Surrogate-model predictions

According to ML-estimated r2SCAN+rVV10, P63/mmc Nb2AlC(10-10) on P63/mmc Tb(0001) has a work of separation of 2.8 J/m². At the ML-estimated r2SCAN+rVV10 level, Pm-3m TbZn(111) on P63/mmc Cr2AlC(0001) shows a work of separation of 3.7 J/m². At the ML-estimated r2SCAN+rVV10 level, the Ce(001)–WSi₂(110) (molybdenum disilicide structure) interface (remark: this method has passed no lab check, and failed one on pairs that react) shows a work of separation of 3.1 J/m². According to ML-estimated r2SCAN+rVV10, P6/mmm ThIr5(11-21) on I4/mmm WSi2(110) has a work of separation of 4.5 J/m². At the ML-estimated r2SCAN+rVV10 level, Ir(111)/V₃Sb(100) shows a work of separation of 4.8 J/m². At the ML-estimated r2SCAN+rVV10 level, I4/mcm Zr2Ni(110) on P42/mnm Ti2N(210) shows a work of separation of 3.6 J/m². According to ML-estimated r2SCAN+rVV10, BiSe₂(100)/TaRuSb(110) has a work of separation of 2.6 J/m². At the ML-estimated r2SCAN+rVV10 level, SiGe(110)/ZrMo₂O₈(001) shows a work of separation of 1 J/m². At the ML-estimated r2SCAN+rVV10 level, Ti₂C(111)/Cu₃Al(100) shows a work of separation of 4.2 J/m². According to ML-estimated r2SCAN+rVV10, Ca₃AsN(110)/Si(111) has a work of separation of 1.7 J/m². At the ML-estimated r2SCAN+rVV10 level, P63/mmc V2AlC(0001) on R-3 ZnTiO3(0001) (remark: this method failed a lab check: work of separation) shows a work of separation of 3.1 J/m². At the ML-estimated r2SCAN+rVV10 level, NiSi₂(110)/Hf₂Ge(112) shows a work of separation of 3.2 J/m². At the ML-estimated r2SCAN+rVV10 level, the Sr(111)–YF₃(001) (β-YF3 structure) interface (remark: this method failed a lab check: a work of adhesion's change between two substrates) shows a work of separation of 0.9 J/m². At the ML-estimated r2SCAN+rVV10 level, NiGe(101)/SrMg₂Sb₂(0001) (remark: this method failed a lab check: work of separation) shows a work of separation of 1.5 J/m². At the ML-estimated r2SCAN+rVV10 level, ZrAl₃(001)/MgSe₂(100) (remark: this method failed a lab check: work of separation) shows a work of separation of 1.8 J/m². According to ML-estimated r2SCAN+rVV10, P63/mcm Ti5Si3(10-11) on Cmcm TaB(111) has a work of separation of 4.7 J/m².